Rough figures, taken from calculations and perturbed at random

The Cu interstitial and the Ca_Al substitutional defect on neighbouring sites in corundum (Al2O3) was studied in approximate HSE06 (remark: the host may rearrange around Ca_Al–Cu_i(-2); the host may rearrange around Cu_i(-1)), where its energy released by the reaction Ca_Al(-1) + Cu_i(-1) → Ca_Al–Cu_i(-2) equals 0.04 eV.
Within approximate HSE06, the Be_Al substitutional defect and substitutional Be on the Al site on neighbouring sites in wurtzite AlN (remark: the host may rearrange around Be_Al–Be_Al(+1)) is found to have an association energy for Be_Al(0) + Be_Al(0) + h⁺ → Be_Al–Be_Al(+1) of 1.54 eV.